Rough figures, taken from calculations and perturbed at random

Q: What does approximate HSE06 give for the (V_O–V_O) defect complex in cubic Y₂O₃ in Ia-3?
A: The transition level below conduction band (+1/0) is 1.11 eV.

Q: What does approximate HSE06 give for the (Fᵢ–B_Ga) defect complex in wurtzite GaN (remark: B_Ga–F_i(+1) can rearrange into a lower defect; B_Ga–F_i can rearrange into a lower defect; the host may rearrange around B_Ga–F_i(+1))?
A: The transition level below conduction band (+1/0) is 2.4 eV.

Q: What does approximate HSE06 give for the (Ta_Zr–Ga_Zr) defect complex in monoclinic ZrO₂?
A: The transition level below conduction band (+1/0) is 4.94 eV.

Task: estimate the approximate HSE06 result for the (Ta_Hf–Mg_Hf) defect complex in HfO₂ in Pca2₁ (remark: some electrons of Mg_Hf–Ta_Hf(-5) may be the host's own; Mg_Hf–Ta_Hf(-5) may not be converged).
Answer: transition level below conduction band (-2/-5) 0.5 eV

Task: estimate the approximate HSE06 result for Li on Zn's site next to Li on Zn's site in InGaZnO4 in P2/m (an ordered alloy).
Answer: transition level below conduction band (-1/-2) 1.52 eV

Q: What does approximate HSE06 give for the Be_Al defect in sapphire (Al₂O₃)?
A: The transition level below conduction band (+2/+1) is 7.83 eV.

Q: What does approximate HSE06 give for Mg on Si's site next to Si on C's site in 4H-SiC in P63mc?
A: The transition level below conduction band (+3/0) is 1.95 eV.